Estimates, from a fitted model

compound | ML-estimated volume per atom V₀ [Å³ per atom]
EuNd2O4: 15.86
In₂EuAs₁.₉Sb₀.₁: 27.6
La₂Sn₁.₅Sb₃.₅Rh₃: 22.5
Gd₂Ru₇: 16.58
B₂CuO₅Sr: 11.81
K₅NaS₄Br₂O₁₂: 17.94
VNi: 12.13
PdCd3Se5O14: 15.05
CrTa₀.₇Nb₀.₃O₄: 10.84
CdH₈C₂Se₂Br₂N₄: 15.03
NaGaLaV2HO9: 12.44
VAgC₂N₃F₅: 13.71
CsOsCuO₃: 18.10
tetragonal CsH₂B₃O₂F (P4̄2₁m): 14.60
V₁.₉₆P₂H₆Ru₀.₀₄PbO₁₄: 10.67
K₃Pr₇O₁₂: 16.95
LiGaAsHS₅: 20.7
CaTmGe₄O₁₀: 12.32
C₆Cs₃FeO₆: 18.99
LiW₆Cl₁₉: 23.7
orthorhombic LuRuSi₄ (Cmmm): 15.72
Cl4H10N4Se2Zr: 13.96
Y3In0.8Ga1.2Ni6: 16.53
NdSi2Ir3: 16.21
Ba₂MnBe₄Ga₄O₁₄: 11.88
Ir2H30SnN10Cl10: 11.61
Sm₉V₅S₅: 22.6
TiGa₀.₆N₀.₄: 13.38
Rb₁₅ZnRuBr₉O₁₁: 28.7
Ag₂TaO₃F: 14.02
AgH₆C₆O₄Br: 11.30
Sr₂Pr₂O₅: 16.50